crystal  theory  remark  result
La₀.₅Y₀.₅Al₀.₇₅Sc₀.₂₅O₃/Sr₀.₅Ba₀.₅TiO₃, pseudomorphic on SrTiO₃(001)  an ML model of a dielectric-dependent hybrid with spin–orbit coupling  this method failed a lab check  valence band discontinuity ΔEv (positive if higher in La₀.₅Y₀.₅Al₀.₇₅Sc₀.₂₅O₃) -0.43 eV
Ag₀.₅K₀.₅NbO₃/PbTi₀.₅Hf₀.₅O₃, pseudomorphic on NaTa₀.₂₅Nb₀.₇₅O₃(001)  an ML model of a dielectric-dependent hybrid with spin–orbit coupling  this method failed a lab check  valence band discontinuity ΔEv (positive if higher in K₀.₅Ag₀.₅NbO₃) -0.58 eV
β-AlGa₀.₇₅In₀.₂₅O₃/β-Al₁.₂₅In₀.₅Ga₀.₂₅O₃, pseudomorphic on β-Al₁.₂₅In₀.₂₅Ga₀.₅O₃(001)  an ML model of a dielectric-dependent hybrid with spin–orbit coupling  this method failed a lab check  valence band discontinuity ΔEv (positive if higher in β-AlIn₀.₂₅Ga₀.₇₅O₃) -0.07 eV
β-In₀.₂₅Al₀.₇₅GaO₃/β-Ga₁.₅In₀.₅O₃, pseudomorphic on β-Ga₂O₃(2̄01)  an ML model of a dielectric-dependent hybrid with spin–orbit coupling  this method failed a lab check  valence band discontinuity ΔEv (positive if higher in β-Al₀.₇₅In₀.₂₅GaO₃) -0.29 eV
SrHfO₃/BiScO₃, pseudomorphic on Sr₀.₅Pb₀.₅Zr₀.₅Sn₀.₅O₃(001)  an ML model of a dielectric-dependent hybrid with spin–orbit coupling  this method failed a lab check  valence band discontinuity ΔEv (positive if higher in SrHfO₃) -1.24 eV
β-Al₁.₂₅In₀.₂₅Ga₀.₅O₃/β-Ga₀.₅Al₁.₅O₃, pseudomorphic on β-AlGaO₃(010)  an ML model of a dielectric-dependent hybrid with spin–orbit coupling  this method failed a lab check  valence band discontinuity ΔEv (positive if higher in β-Al₁.₂₅In₀.₂₅Ga₀.₅O₃) 0.01 eV
β-Ga₀.₇₅Al₁.₂₅O₃/β-Ga₁.₇₅In₀.₂₅O₃, pseudomorphic on β-Al₁.₂₅In₀.₂₅Ga₀.₅O₃(2̄01)  an ML model of a dielectric-dependent hybrid with spin–orbit coupling  this method failed a lab check  valence band discontinuity ΔEv (positive if higher in β-Al₁.₂₅Ga₀.₇₅O₃) -0.46 eV
YSc₀.₅Al₀.₅O₃/Sr₀.₅Ba₀.₅HfO₃, pseudomorphic on SrTiO₃(001)  an ML model of a dielectric-dependent hybrid with spin–orbit coupling  this method failed a lab check  valence band discontinuity ΔEv (positive if higher in YAl₀.₅Sc₀.₅O₃) 0.33 eV
PbHfO3/BaSnO3 on BaSnO3(001)  an ML model of a dielectric-dependent hybrid with spin–orbit coupling  this method failed a lab check  valence band discontinuity ΔEv (positive if higher in PbHfO₃) 1.21 eV
Ag₀.₅K₀.₅TaO₃/Ba₀.₅Sr₀.₅Zr₀.₇₅Sn₀.₂₅O₃, pseudomorphic on Sr₀.₅Pb₀.₅SnO₃(001)  an ML model of a dielectric-dependent hybrid with spin–orbit coupling  this method failed a lab check  valence band discontinuity ΔEv (positive if higher in K₀.₅Ag₀.₅TaO₃) 0.66 eV
SrGe₀.₇₅Zr₀.₂₅O₃/Bi₀.₅La₀.₅ScO₃, pseudomorphic on LaAlO₃(001)  an ML model of a dielectric-dependent hybrid with spin–orbit coupling  this method failed a lab check  valence band discontinuity ΔEv (positive if higher in SrZr₀.₂₅Ge₀.₇₅O₃) -1.34 eV
β-Al0.25In0.25Ga1.5O3/β-Al1.5Ga0.5O3 on β-Ga2O3(001)  an ML model of a dielectric-dependent hybrid with spin–orbit coupling  this method failed a lab check  valence band discontinuity ΔEv (positive if higher in β-Al₀.₂₅In₀.₂₅Ga₁.₅O₃) 0.29 eV
LaScO3/SrHf0.5Ti0.5O3 on PbZrO3(001)  an ML model of a dielectric-dependent hybrid with spin–orbit coupling  this method failed a lab check  valence band discontinuity ΔEv (positive if higher in LaScO₃) 0.05 eV
β-Al₀.₅In₀.₂₅Ga₁.₂₅O₃/β-In₀.₂₅Al₀.₇₅GaO₃, pseudomorphic on β-Al₀.₅In₀.₅GaO₃(010)  an ML model of a dielectric-dependent hybrid with spin–orbit coupling  this method failed a lab check  valence band discontinuity ΔEv (positive if higher in β-Al₀.₅In₀.₂₅Ga₁.₂₅O₃) 0.08 eV
BiSc0.5In0.5O3/Ca0.5Pb0.5Hf0.75Ti0.25O3 on SrTiO3(001)  an ML model of a dielectric-dependent hybrid with spin–orbit coupling  this method failed a lab check  valence band discontinuity ΔEv (positive if higher in BiSc₀.₅In₀.₅O₃) -0.23 eV
AgTaO3/SrSnO3 on Ba0.5Pb0.5Hf0.25Sn0.75O3(001)  an ML model of a dielectric-dependent hybrid with spin–orbit coupling  this method failed a lab check  valence band discontinuity ΔEv (positive if higher in AgTaO₃) 1.03 eV
Sr₀.₅Pb₀.₅Sn₀.₅Ti₀.₅O₃/CaTi₀.₅Zr₀.₅O₃, pseudomorphic on KTaO₃(001)  an ML model of a dielectric-dependent hybrid with spin–orbit coupling  this method failed a lab check  valence band discontinuity ΔEv (positive if higher in Sr₀.₅Pb₀.₅Sn₀.₅Ti₀.₅O₃) 1.00 eV
La₀.₅Bi₀.₅Al₀.₅Sc₀.₅O₃/KNbO₃, pseudomorphic on K₀.₅Ag₀.₅NbO₃(001)  an ML model of a dielectric-dependent hybrid with spin–orbit coupling  this method failed a lab check  valence band discontinuity ΔEv (positive if higher in La₀.₅Bi₀.₅Al₀.₅Sc₀.₅O₃) 0.66 eV
Y₀.₅Bi₀.₅Sc₀.₇₅Lu₀.₂₅O₃/BaTi₀.₇₅Hf₀.₂₅O₃, pseudomorphic on PbHfO₃(001)  an ML model of a dielectric-dependent hybrid with spin–orbit coupling  this method failed a lab check  valence band discontinuity ΔEv (positive if higher in Y₀.₅Bi₀.₅Sc₀.₇₅Lu₀.₂₅O₃) 0.71 eV
β-Al₀.₇₅In₀.₅Ga₀.₇₅O₃/β-Ga₁.₂₅Al₀.₇₅O₃, pseudomorphic on β-Al₀.₂₅In₀.₅Ga₁.₂₅O₃(2̄01)  an ML model of a dielectric-dependent hybrid with spin–orbit coupling  this method failed a lab check  valence band discontinuity ΔEv (positive if higher in β-Al₀.₇₅In₀.₅Ga₀.₇₅O₃) 0.22 eV
BiLuO₃/La₀.₅Bi₀.₅In₀.₅Y₀.₅O₃, pseudomorphic on SrHf₀.₇₅Ti₀.₂₅O₃(001)  an ML model of a dielectric-dependent hybrid with spin–orbit coupling  this method failed a lab check  valence band discontinuity ΔEv (positive if higher in BiLuO₃) 0.27 eV
PbTiO₃/AgNbO₃, pseudomorphic on CaZr₀.₅Ge₀.₅O₃(001)  an ML model of a dielectric-dependent hybrid with spin–orbit coupling  this method failed a lab check  valence band discontinuity ΔEv (positive if higher in PbTiO₃) 0.25 eV
SrTi₀.₅Sn₀.₅O₃/PbZrO₃, pseudomorphic on K₀.₅Ag₀.₅NbO₃(001)  an ML model of a dielectric-dependent hybrid with spin–orbit coupling  this method failed a lab check  valence band discontinuity ΔEv (positive if higher in SrSn₀.₅Ti₀.₅O₃) -1.18 eV
AgTa0.75Nb0.25O3/LaScO3 on Ba0.5Ca0.5Hf0.25Sn0.75O3(001)  an ML model of a dielectric-dependent hybrid with spin–orbit coupling  this method failed a lab check  valence band discontinuity ΔEv (positive if higher in AgTa₀.₇₅Nb₀.₂₅O₃) 0.65 eV